BaLaO6Sb2 (P21/c, no. 14) by ML-r²SCAN+rVV10 => effective hole mass 1.16 m0
VB2 (C2/m), (001) surface by ML-r²SCAN => E_surf 1.54 J m⁻²
trigonal MgI2(0001)/tetragonal CuInSe2(110) by ML-r²SCAN+rVV10 (remark: this method failed a lab check) => separation work 0.19 J m⁻²
Cs2VTe2S (C2/m) by ML-r²SCAN+rVV10 => CBM effective mass 3.2 m0
RhPdAl2 (Pmma) by ML-r²SCAN => shear modulus 64 GPa
CdF2 (R-3m), Cd migration by the interstitial mechanism, charge: 2, path: the easiest by ML-HSE06 on a learned potential's paths => barrier height for migration 0.73 eV
(101) Ge11Ta5 surface (Pm, no. 6) by ML-r²SCAN => E_surf 1.30 J m⁻²
a-Si24.6B15.1O37.4N22.9 by ML-r²SCAN with HSE06's shift (remark: a learned potential made the glass; this method failed a lab check) => estimated Tauc bandgap E_g 5.30 eV
a-Si21.2Sc12.4Al6.4O38.4N21.6 by ML-r²SCAN (remark: a learned potential made the glass) => energy of formation per atom -2.45 eV per atom
CdMgMn2Te4 (P-1, no. 2) by ML-r²SCAN+rVV10 => bulk modulus K 39.3 GPa
(110) BeGa2Se4 surface (Pmn21, no. 31) by ML-r²SCAN+rVV10 => E_vac − E_VBM 6.10 eV
orthorhombic BaTiO3(010) covered by cubic CsBr(110) by ML-r²SCAN+rVV10 with HSE06 band edges => valence band offset ΔE_v (positive if lower in BaTiO3) -0.22 eV
(101) Mn2TaTe3 surface (P21/m, no. 11) by ML-r²SCAN+rVV10 => work function φ 4.57 eV
Ca2LiNa3O24Sr6 (P63/mmc, no. 194) by ML-r²SCAN => E_f -1.68 eV per atom
Ge3HO6Tb (Pnma, no. 62) by ML-r²SCAN+rVV10 => CBM effective mass 1.32 m0
H dissolved in Cu at 500 K by ML-r²SCAN => ΔG_seg at grain boundaries -0.22 eV